Estimated by a model fitted to DFT

Q: What does ML-estimated r²SCAN+rVV10 give for Ir$_3$Ge$_7$(110) on a TiNiSn(110) substrate (remark: this method failed a lab check: work of separation)?
A: The work of separation is 3.21 J m-2.

Task: estimate the ML-estimated r²SCAN+rVV10 result for K(110) on Al2O3(11−20) (corundum structure) (remark: this method failed a lab check: a work of adhesion's change between two substrates).
Answer: work of separation 0.72 J m-2

Task: estimate the ML-estimated r²SCAN+rVV10 result for Mo$_3$Ge(100) on a CdP$_2$(010) substrate (remark: this method failed a lab check: work of separation).
Answer: work of separation 1.84 J m-2

Q: What does ML-estimated r²SCAN+rVV10 give for Fm-3m PtIn2(111) on I4/mmm Pt2Si(112)?
A: The work of separation is 2.09 J m-2.

Q: What does ML-estimated r²SCAN+rVV10 give for HfSi$_2$(001) on a ThN(100) substrate?
A: The work of separation is 2.02 J m-2.

Task: estimate the ML-estimated r²SCAN+rVV10 result for Tm(0001) on a CuAl$_2$(110) substrate.
Answer: work of separation 2.95 J m-2

Task: estimate the ML-estimated r²SCAN+rVV10 result for Ca$_2$SnO$_4$(010) on an YCuS$_2$(100) substrate.
Answer: work of separation 0.99 J m-2

Q: What does ML-estimated r²SCAN+rVV10 give for ZrSi$_2$(010) on a VFeSb(100) substrate (remark: this method failed a lab check: work of separation)?
A: The work of separation is 3.48 J m-2.

Task: estimate the ML-estimated r²SCAN+rVV10 result for CaPdF$_6$(01$\bar{1}$2) on a Rb$_2$Se(111) substrate.
Answer: work of separation 0.94 J m-2

Q: What does ML-estimated r²SCAN+rVV10 give for FeP$_2$(001) on a Zr$_3$GeO$_8$(101) substrate?
A: The work of separation is 1.89 J m-2.

Q: What does ML-estimated r²SCAN+rVV10 give for Fm-3m HoAs(100) on Fm-3m Al(100)?
A: The work of separation is 1.28 J m-2.

Task: estimate the ML-estimated r²SCAN+rVV10 result for HfRu(110) on a cubic TaN(100) substrate.
Answer: work of separation 3.63 J m-2

Task: estimate the ML-estimated r²SCAN+rVV10 result for Fm-3m TaC(100) on P63/mmc Hf(10-10).
Answer: work of separation 4.13 J m-2

Task: estimate the ML-estimated r²SCAN+rVV10 result for Al(110) on a CaIn$_2$P$_2$(10$\bar{1}$0) substrate (remark: this method failed a lab check: work of separation).
Answer: work of separation 0.74 J m-2

Q: What does ML-estimated r²SCAN+rVV10 give for TiGe$_2$(010) on a FeNi$_3$(110) substrate?
A: The work of separation is 3.62 J m-2.

Q: What does ML-estimated r²SCAN+rVV10 give for ZrH$_2$(112) on a NbSi$_2$(0001) substrate?
A: The work of separation is 2.85 J m-2.

Task: estimate the ML-estimated r²SCAN+rVV10 result for Pm-3m CsPbCl3(100) on Pa-3 FeS2(100).
Answer: work of separation 0.62 J m-2

Task: estimate the ML-estimated r²SCAN+rVV10 result for Cs$_2$O(0001) on a RbAgO(110) substrate.
Answer: work of separation 0.22 J m-2

Q: What does ML-estimated r²SCAN+rVV10 give for Ca$_4$As$_2$O(101) on an Al$_4$C$_3$(0001) substrate?
A: The work of separation is 0.82 J m-2.

Q: What does ML-estimated r²SCAN+rVV10 give for P6/mmm SrAg5(11-21) on Fd-3m LaRu2(111)?
A: The work of separation is 2.08 J m-2.

Task: estimate the ML-estimated r²SCAN+rVV10 result for Nb(110) on LaInO3(100) (orthorhombic perovskite structure) (remark: this method failed a lab check: a work of adhesion's change between two substrates).
Answer: work of separation 3 J m-2

Q: What does ML-estimated r²SCAN+rVV10 give for I4/mmm In(101) on R3m RbIO3(11-20) (remark: this method failed a lab check: work of separation)?
A: The work of separation is 0.55 J m-2.

Q: What does ML-estimated r²SCAN+rVV10 give for Pmn21 Te2SO7(010) on C2/m As2Te3(100)?
A: The work of separation is 0.12 J m-2.

Task: estimate the ML-estimated r²SCAN+rVV10 result for R-3m MoB2(10-11) on Cmcm CaSO4(100) (remark: this method failed a lab check: work of separation).
Answer: work of separation 0.85 J m-2

Task: estimate the ML-estimated r²SCAN+rVV10 result for InSe(0001) (P6$_3$/mmc) on a RbDyO$_2$(0001) substrate.
Answer: work of separation 0.26 J m-2

Q: What does ML-estimated r²SCAN+rVV10 give for Ni$_3$Ge(100) on a Mo$_2$B(001) substrate?
A: The work of separation is 6.06 J m-2.

Task: estimate the ML-estimated r²SCAN+rVV10 result for R-3m KLaS2(0001) on P21/c NdCuS2(001).
Answer: work of separation 0.38 J m-2

Q: What does ML-estimated r²SCAN+rVV10 give for ZrMo$_2$(100) on a NiGe(001) substrate?
A: The work of separation is 4.45 J m-2.

Task: estimate the ML-estimated r²SCAN+rVV10 result for Pm-3m CoGa(110) on R-3m RbErS2(0001) (remark: this method failed a lab check: work of separation).
Answer: work of separation 0.33 J m-2

Q: What does ML-estimated r²SCAN+rVV10 give for P63/mmc Cr2AlC(0001) on R-3m Sr3V2O8(0001) (remark: this method failed a lab check: work of separation)?
A: The work of separation is 0.57 J m-2.

Task: estimate the ML-estimated r²SCAN+rVV10 result for Rh(100) on a VRh$_3$(100) substrate.
Answer: work of separation 6.83 J m-2

Q: What does ML-estimated r²SCAN+rVV10 give for TbHg(110) on a monoclinic MoO$_2$(100) substrate?
A: The work of separation is 2.58 J m-2.